Surrogate-model predictions

Crystal; Space group; System; Functional; Remark; Result
zinc-blende BN; -; complex formed by S substituting for N and a vanadium interstitial; ML-estimated DFT-HSE06; shallow levels aren't counted; trap level E_t − E_v (3+/2+) 2.13 eV
4H-SiC; P63mc, no. 186; C_Si–In_C center; ML-estimated DFT-HSE06; -; E_bind (C_Si (q = 0) + In_C (q = 0) -> (C_Si–In_C) (q = 0), energy released on pairing) 2.14 eV
InGaZnO4; P2/m; As on Ga's site next to a vacancy of Zn, an ordered alloy; ML-estimated DFT-HSE06; shallow levels aren't counted; trap level E_t − E_v (2+/+) 0.5 eV
zinc-blende ZnS; -; S-vacancy-assisted migration of S-site As, +1 charge state; ML-predicted DFT-r2SCAN; -; migration barrier 1.87 eV
zircon (ZrSiO4); -; Li_Zr–Sc_Si center; ML-predicted DFT-HSE06; shallow levels aren't counted; trap depth E_c − E_t (2+/+) 6.36 eV
wurtzite GaN; -; Sc_Ga–Cu_i center; ML-predicted DFT-HSE06; -; E_bind (Sc_Ga (q = 0) + Cu_i (q = +1) -> (Sc_Ga–Cu_i) (q = +1), energy released on pairing) 0.32 eV
diamond-cubic C; -; interstitial Zr (Zr_i) diffusion, +1 charge state; ML-predicted DFT-HSE06; -; migration barrier 2.47 eV
HfO2; Pca21; Nb on Hf's site next to W on Hf's site; ML-estimated DFT-HSE06; shallow levels aren't counted; trap level E_t − E_v (2+/+) 3.34 eV
ZrHfO4; Pc, no. 7; As_Hf–Ca_Hf center, ordered alloy structure; surrogate DFT-HSE06; -; E_bind (As_Hf (q = -1) + Ca_Hf (q = -2) -> (As_Hf–Ca_Hf) (q = -3), energy released on pairing) -0.01 eV
2H-MoS2; P63/mmc, no. 194; Na_Mo–Nb_Mo center; ML-predicted DFT-HSE06; -; E_bind (Na_Mo (q = -1) + Nb_Mo (q = -1) + h⁺ -> (Na_Mo–Nb_Mo) (q = -1), energy released on pairing) 0.25 eV
monoclinic ZrO2; P21/c; Ba on Zr's site next to interstitial F; estimated DFT-HSE06; -; E_bind (Ba_Zr (q = -2) + F_i (q = -1) -> (Ba_Zr–F_i) (q = -3), energy released on pairing) 0.47 eV
rutile TiO2; P42/mnm; interstitial Fe next to interstitial Na; ML-estimated DFT-HSE06; shallow levels aren't counted; trap level E_t − E_v (2+/+) 3.06 eV
diamond cubic Si; Fd-3m; interstitial H next to interstitial vanadium (V, which isn't a vacancy); surrogate DFT-HSE06; shallow levels aren't counted; trap level E_t − E_v (+/0) 0.65 eV
MgO; Fm-3m, no. 225; B_Mg–In_Mg center; ML-predicted DFT-HSE06; -; E_bind (neutral defects, energy released on pairing) 1.43 eV
rhombohedral YOF; -; interstitial W (W_i) diffusion, +2 charge state; surrogate DFT-r2SCAN; -; migration barrier 1.95 eV
antiferrodistortive TiSrO3; -; Ag_Ti–F_O center; ML-DFT-HSE06; -; E_bind (Ag_Ti (q = -3) + F_O (q = +1) -> (Ag_Ti–F_O) (q = -2), energy released on pairing) 0.38 eV
zinc-blende CdTe; F-43m; C on Te's site next to F on Te's site; surrogate DFT-HSE06; -; E_bind (neutral defects, energy released on pairing) 1.31 eV
fluorite-type CoSi2; -; Si-vacancy-assisted migration of Si-site Cu; surrogate DFT-r2SCAN; -; migration barrier 1.71 eV
wurtzite AlN; P63mc; Si on Al's site next to interstitial Co; surrogate DFT-HSE06; -; E_bind (Si_Al (q = +1) + Co_i (q = -1) + e⁻ -> (Si_Al–Co_i) (q = -1), energy released on pairing) 1.28 eV
diamond-cubic Ge; -; interstitial Pd (Pd_i) diffusion, +2 charge state; estimated DFT-HSE06; -; migration barrier 0.52 eV
low quartz (SiO2); -; complex formed by Ge substituting for Si and a vanadium interstitial; surrogate DFT-HSE06; -; E_bind (Ge_Si (q = 0) + vanadium_i (q = 0) -> (Ge_Si–vanadium_i) (q = 0), energy released on pairing) 1.18 eV
β-Ga2O3; -; Ti_Ga–H_i center; estimated DFT-HSE06; shallow levels aren't counted; trap level E_t − E_v (2+/+) 3.12 eV
hexagonal La2O3; P-3m1; Ge on La's site next to interstitial Fe; estimated DFT-HSE06; shallow levels aren't counted; trap level E_t − E_v (3-/4-) 5.27 eV
zinc-blende BAs; -; B-vacancy-assisted migration of B-site La, -3 charge state; estimated DFT-r2SCAN; -; migration barrier 3.79 eV